Rough figures, taken from calculations and perturbed at random

approximate HSE06 predicts that the first-neighbour pair formed by a vacant O site and F at a site normally held by O in corundum (Al2O3) has a binding energy of the pair in charge state +3 of -0.92 eV.
approximate HSE06 predicts that the N-on-B substitution next to Al occupying one B site in h-BN (remark: N_B(+2) may not be converged) has a binding energy associated with Al_B(0) + N_B(+2) → Al_B–N_B(+2) of 1.02 eV.
approximate HSE06 gives diffusing In interstitials [+3] in GeO2 [P42/mnm] (rutile) (remark: In r2SCAN a form with the displaced host atom further from the guest, or the host further rearranged, lies up to 0.5 eV below the lowest compact form) a migration energy (along [0 0 1]) of 0.44 eV.
approximate HSE06 gives the F_i defect and Si at a site normally held by Ga on neighbouring sites in hexagonal GaN (remark: F_i can rearrange into a lower defect) a binding energy (positive if they attract) (between neutral defects) of 2.91 eV.
approximate HSE06 gives La at a site normally held by Hf immediately neighbouring C occupying one O site in monoclinic HfO2 a pair binding energy (C_O(+3) + La_Hf(-1) → C_O–La_Hf(+2)) of 1.14 eV.
approximate HSE06 gives Al on Mg's site next to N on O's site in MgO [Fm-3m] a binding energy (Fermi level at mid-gap) of 0.94 eV.
approximate HSE06 predicts that the Nb-on-Ti substitution adjacent to the Al-on-Ti substitution in anatase TiO2 (remark: the host may rearrange around Al_Ti–Nb_Ti(+2)) has a ε(+2/+1) referenced to the valence band edge of 0.51 eV.
approximate HSE06 predicts that the As-on-Ga substitution immediately neighbouring As substituting for Ga in zinc-blende GaAs [F-43m] has a ε(+3/+2) above the valence band maximum of -0.07 eV.
approximate HSE06 gives B on the Si sublattice next to the Al_Si substitutional defect in β-Si3N4 a -1/-2 ionization level above the VBM of 1.35 eV.
approximate HSE06 gives N substituting for O paired with N occupying one O site at nearest-neighbour distance in Hf0.5Zr0.5O2 in hafnia's polar orthorhombic form, with Hf and Zr in alternate (001) planes a reaction energy gain for N_O(0) + N_O(+1) → N_O–N_O(+1) of 1.78 eV.
approximate HSE06 gives P at a site normally held by Si and the V_Si defect on neighbouring sites in 4H-SiC (remark: P_Si–v_Si can rearrange into a lower defect; v_Si can rearrange into a lower defect) a binding energy (positive if they attract) (between neutral defects) of 2.58 eV.
approximate HSE06 predicts that a complex of As replacing a Ge atom and C at a Ge site in diamond-cubic Ge has a binding energy (attraction positive) for As_Ge(+1) + C_Ge(0) + 2 e⁻ → As_Ge–C_Ge(-1) of 0.25 eV.